formula; symmetry; theory; plasma frequency ω_p [eV]
Li2MgAs2; C2/m; ML-r2SCAN+rVV10; 1.42